Estimated by a model fitted to DFT

{"compound": "TiAl3(101) grown on NbAs(001)", "method": "ML-predicted r2SCAN+rVV10", "work of separation W_sep [J/m^2]": 4.28}
{"compound": "C2/m Ni3Sn4(001) on F-43m NbRuSb(100)", "method": "ML-predicted r2SCAN+rVV10", "remark": "this method failed a lab check: work of separation", "work of separation W_sep [J/m^2]": 2.31}
{"compound": "I4/mmm NbGa3(112) on P6222 TaGe2(10-11)", "method": "ML-predicted r2SCAN+rVV10", "work of separation W_sep [J/m^2]": 2.43}
{"compound": "Rh(110) grown on LaRu2(111)", "method": "ML-predicted r2SCAN+rVV10", "work of separation W_sep [J/m^2]": 3.79}
{"compound": "YSi(010) grown on Hf2S(0001)", "method": "ML-predicted r2SCAN+rVV10", "work of separation W_sep [J/m^2]": 2.42}
{"compound": "NdNbO4(010) grown on InGaP2(100) [zincblende (110)]", "method": "ML-predicted r2SCAN+rVV10", "work of separation W_sep [J/m^2]": 0.48}
{"compound": "Ni3C(01-12) grown on Ru(10-11)", "method": "ML-predicted r2SCAN+rVV10", "work of separation W_sep [J/m^2]": 4.49}
{"compound": "Immm Nb3B4(001) on P4/mmm CuAu(001)", "method": "ML-predicted r2SCAN+rVV10", "work of separation W_sep [J/m^2]": 4.08}
{"compound": "Pnma CaTiO3(010) on Ibam Na3AgO2(001)", "method": "ML-predicted r2SCAN+rVV10", "work of separation W_sep [J/m^2]": 1.65}
{"compound": "Rh2P(110) grown on LaZn5(0001)", "method": "ML-predicted r2SCAN+rVV10", "work of separation W_sep [J/m^2]": 2.97}
{"compound": "Ima2 Sr2In2O5(100) on Fm-3m ThO2(110)", "method": "ML-predicted r2SCAN+rVV10", "work of separation W_sep [J/m^2]": 2.08}
{"compound": "fcc Co(111) grown on NdCd(100)", "method": "ML-predicted r2SCAN+rVV10", "work of separation W_sep [J/m^2]": 3.32}
{"compound": "CoPt(100) grown on ScS(100)", "method": "ML-predicted r2SCAN+rVV10", "work of separation W_sep [J/m^2]": 3.01}
{"compound": "TaO2(110) grown on KErS2(0001)", "method": "ML-predicted r2SCAN+rVV10", "remark": "this method failed a lab check: work of separation", "work of separation W_sep [J/m^2]": 0.32}
{"compound": "Pm-3m RuAl(100) on C2/c Ta6S(100)", "method": "ML-predicted r2SCAN+rVV10", "work of separation W_sep [J/m^2]": 5.59}
{"compound": "AlTi4N3(0001) grown on IrO2(110)", "method": "ML-predicted r2SCAN+rVV10", "work of separation W_sep [J/m^2]": 5.67}
{"compound": "Fm-3m ErAs(100) on F-43m NbFeSb(110)", "method": "ML-predicted r2SCAN+rVV10", "remark": "this method failed a lab check: work of separation", "work of separation W_sep [J/m^2]": 1.81}
{"compound": "P63/mmc TaS2(0001) on Pm-3m NdZn(111)", "method": "ML-predicted r2SCAN+rVV10", "work of separation W_sep [J/m^2]": 2.35}
{"compound": "YZn(100) grown on Cu3Au(100)", "method": "ML-predicted r2SCAN+rVV10", "work of separation W_sep [J/m^2]": 3.71}
{"compound": "Os(0001) grown on WC(11-20)", "method": "ML-predicted r2SCAN+rVV10", "work of separation W_sep [J/m^2]": 5.1}
{"compound": "HoN(100) grown on NaF(100)", "method": "ML-predicted r2SCAN+rVV10", "work of separation W_sep [J/m^2]": 0.55}
{"compound": "Nb5Ge3(101) grown on V2GaC(0001)", "method": "ML-predicted r2SCAN+rVV10", "work of separation W_sep [J/m^2]": 4.74}
{"compound": "LiGa(111) grown on Ta2Ni(110)", "method": "ML-predicted r2SCAN+rVV10", "work of separation W_sep [J/m^2]": 3}
{"compound": "P-4m2 AlInAs2(001) [zincblende (100)] on Fd-3m Ge(110)", "method": "ML-predicted r2SCAN+rVV10", "work of separation W_sep [J/m^2]": 1.38}
{"compound": "TiSi2(001) (Cmcm) grown on InSb(110)", "method": "ML-predicted r2SCAN+rVV10", "remark": "this method failed a lab check: work of separation", "work of separation W_sep [J/m^2]": 1.08}
{"compound": "NaCl(110) grown on Sr2ZnN2(001)", "method": "ML-predicted r2SCAN+rVV10", "work of separation W_sep [J/m^2]": 0.48}
{"compound": "AgCuS(001) grown on CaI2(0001)", "method": "ML-predicted r2SCAN+rVV10", "work of separation W_sep [J/m^2]": 0.24}
{"compound": "P-6m2 MoC(10-10) on Pnma PtGe(001)", "method": "ML-predicted r2SCAN+rVV10", "work of separation W_sep [J/m^2]": 2.7}
{"compound": "LaMg3(100) grown on LiGa(100)", "method": "ML-predicted r2SCAN+rVV10", "work of separation W_sep [J/m^2]": 1.66}
{"compound": "P6/mmm AlB2(10-11) on P63/mmc LiNbO2(0001)", "method": "ML-predicted r2SCAN+rVV10", "remark": "this method failed a lab check: work of separation", "work of separation W_sep [J/m^2]": 0.82}
{"compound": "Fm-3m ScAs(100) on Fm-3m NiSi2(110)", "method": "ML-predicted r2SCAN+rVV10", "work of separation W_sep [J/m^2]": 1.21}
{"compound": "HfRu(100) grown on K2PdCl4(001)", "method": "ML-predicted r2SCAN+rVV10", "remark": "this method failed a lab check: work of separation", "work of separation W_sep [J/m^2]": 1.49}